{"formula": "tetragonal AgMg2GaS4", "sg": "I-42m, No. 121", "case": "point defect F_S, in the growth that favours it most", "xc": "ML-r2SCAN with HSE06 band edges", "remark": "further charges may be stable", "formation energy with Fermi level in mid gap [eV]": 1.70}
{"formula": "hexagonal Ge3Mo10Ru2C5", "sg": "P63/mmc, No. 194", "xc": "ML-r2SCAN", "mean linear thermal expansion at 300 K [ppm/K]": 7.3}
{"formula": "(010)-oriented monoclinic Bi4InS7 surface", "sg": "Cm, No. 8", "xc": "ML-optB88-vdW", "work function [eV]": 4.36}
{"formula": "Li2CeP2(0001)/W2C(010)", "xc": "ML-r2SCAN+rVV10", "remark": "this method failed a lab check", "work of separation [J/m²]": 2.59}
{"formula": "a-Ge25Si11S64", "xc": "ML-HSE06", "remark": "a learned potential made the glass", "estimated gap without tail states [eV]": 3.01}
{"formula": "In0.3125Ga0.6875As0.125Sb0.875/In0.1875Al0.8125As0.1875Sb0.8125 interface, pseudomorphic on GaSb(001)", "xc": "ML-HSE06+SOC", "remark": "this method failed a lab check", "hole barrier from the first layer into the second [eV]": 0.44}
{"formula": "amorphous La62Se38 oxynitride with 5% N", "xc": "ML-r2SCAN", "remark": "a learned potential made the glass", "formation energy [eV/atom]": -2.73}
{"formula": "TiO1.71N0.19–ML WSe2 interface", "xc": "ML-r2SCAN with hybrid band edges", "remark": "a learned potential made the glass; this method failed a lab check", "electron barrier [eV]": -0.42}
{"formula": "monoclinic KTiSnCl6", "sg": "C2/c, No. 15", "xc": "ML-r2SCAN+U and HSE06", "electronic permittivity": 3.28}
{"formula": "Na3AcBi2S6", "sg": "C2/m", "xc": "ML-r2SCAN+rVV10", "energy of formation [eV/atom]": -1.31}
{"formula": "BaCaZnP2", "sg": "Cmc21", "xc": "ML-r2SCAN", "energy of formation [eV/atom]": -1.15}
{"formula": "(110)-oriented monoclinic Ba7Zr2Rh4S17 surface", "sg": "C2/c, No. 15", "case": "from the bulk band edges", "xc": "ML-r2SCAN", "ionization energy [eV]": 4.42}